Estimated by a model fitted to DFT

crystal & method & remark & result \\
\hline
Ta2N(0001) (P-31m)/Sc2Si2O7(110) (C2/m) & ML-r2SCAN+rVV10 & this method failed a lab check: work of separation & ideal work of separation (W_sep) 1.8 J/m² \\
Pmc21 AlGaN2(010) [wurtzite (10-10)] on R-3m Sr2NI(10-11) & ML-r2SCAN+rVV10 & - & ideal work of separation (W_sep) 0.7 J/m² \\
CuPd(110) on LaB6(111) (calcium hexaboride structure) & ML-r2SCAN+rVV10 & this method has passed no lab check, and failed one on pairs that react & separation work 2.4 J/m² \\
R-3m PtTe(0001) on Pnma Sr2Sn(101) & ML-r2SCAN+rVV10 & this method failed a lab check: work of separation & ideal work of separation (W_sep) 1.3 J/m² \\
ZrSi(010) (Cmcm)/Ti2O(0001) (P-3m1) & ML-r2SCAN+rVV10 & - & ideal work of separation (W_sep) 4.4 J/m² \\
BiVO4(010) (Pbcn)/MnS(100) (Fm-3m) & ML-r2SCAN+rVV10 & - & ideal work of separation (W_sep) 1 J/m² \\
YTaO4(010) (M′-fergusonite structure)–K(110) interface & ML-r2SCAN+rVV10 & this method failed a lab check: a work of adhesion's change between two substrates & separation work 0.6 J/m² \\
WSi2(110) (I4/mmm)/CsS(010) (Immm) & ML-r2SCAN+rVV10 & this method failed a lab check: work of separation & ideal work of separation (W_sep) 1 J/m² \\
Mo2N(101) (I4_1/amd)/KLuS2(10-14) (R-3m) & ML-r2SCAN+rVV10 & this method failed a lab check: work of separation & ideal work of separation (W_sep) 1.2 J/m² \\
Fm-3m BaO(100) on R-3m NaScO2(10-14) & ML-r2SCAN+rVV10 & - & ideal work of separation (W_sep) 0.6 J/m² \\
Cmcm SrSn(111) on P63/mmc Mg(10-10) & ML-r2SCAN+rVV10 & - & ideal work of separation (W_sep) 1 J/m² \\
Co(10-10) (P6_3/mmc)/CaTe(100) (Fm-3m) & ML-r2SCAN+rVV10 & this method failed a lab check: work of separation & ideal work of separation (W_sep) 1.2 J/m² \\